1. tetragonal SrAg<sub>2</sub>F<sub>8</sub> [I-4]: ML-HSE06 estimated band gap E<sub>g</sub> 3.8 eV
2. triclinic Rb<sub>5</sub>Ba<sub>3</sub>WSb<sub>3</sub>O<sub>16</sub> [P1]: ML-HSE06 estimated band gap E<sub>g</sub> 4.4 eV
3. monoclinic ThGeC<sub>2</sub> [P2<sub>1</sub>/c]: ML-HSE06 estimated band gap E<sub>g</sub> 1.1 eV
4. monoclinic Na<sub>4</sub>Al<sub>3</sub>Sn<sub>3</sub>HO<sub>12</sub> [P2/m]: ML-HSE06 estimated band gap E<sub>g</sub> 4.3 eV
5. Mn2WO5 [Pnnm]: ML-HSE06 estimated band gap E<sub>g</sub> 2.7 eV
6. tetragonal Sr<sub>4</sub>GeSe<sub>2</sub> [I-42d]: ML-evGW0 estimated band gap E<sub>g</sub> 1.7 eV
7. LaVO4 [P21/c]: ML-DD-r²SCANH with spin-orbit coupling estimated band gap E<sub>g</sub> 6.2 eV
8. Na3In2Si3RhO12 [P2/c]: ML-HSE06 estimated band gap E<sub>g</sub> 3.9 eV
9. monoclinic ordered Cd<sub>0.125</sub>Zn<sub>0.875</sub>P<sub>2</sub> [Pc]: ML-HSE06 estimated band gap E<sub>g</sub> 2.0 eV
10. monoclinic MgCd<sub>16</sub>Be<sub>7</sub>O<sub>24</sub> [Pm]: ML-HSE06 estimated band gap E<sub>g</sub> 2.0 eV
11. monoclinic C<sub>6</sub>H<sub>8</sub>Mn<sub>3</sub>O<sub>10</sub>P<sub>2</sub> [P2<sub>1</sub>/c]: ML-HSE06 estimated band gap E<sub>g</sub> 4.5 eV
12. Ir4Rh6S15 [Pc]: ML-HSE06+D3 estimated band gap E<sub>g</sub> 1.1 eV
13. orthorhombic Ba<sub>2</sub>YInTe<sub>5</sub> [Cmc2<sub>1</sub>]: ML-HSE06 estimated band gap E<sub>g</sub> 1.4 eV
14. Cs2Cu2MgBr6 [P21/m]: ML-HSE06 estimated band gap E<sub>g</sub> 3.4 eV
15. triclinic ordered SrSi<sub>1.2</sub>Ge<sub>0.8</sub>O<sub>5</sub> [P-1]: ML-HSE06 estimated band gap E<sub>g</sub> 5.8 eV
16. monoclinic MoAs<sub>2</sub>O<sub>6</sub> [C2/m]: ML-HSE06 estimated band gap E<sub>g</sub> 2.3 eV